HfSeS (space group C2/m, No. 12)
functional: ML-r2SCAN+rVV10
hole mass: 0.54 m_e

Li3Zn8Cd4Sb3P6 (space group Cmm2)
functional: ML-r2SCAN meta-GGA
bulk modulus: 64 GPa

amorphous Hf81Co19 oxide
functional: ML-r2SCAN with HSE06's shift
remark: a learned potential made the glass; this method failed a lab check
predicted Tauc gap: 4.44 eV

Cs2Ru3Cu3 (010) (space group Pmmm, No. 47)
functional: ML-RPBE
adsorption energy of H by RPBE: -0.01 eV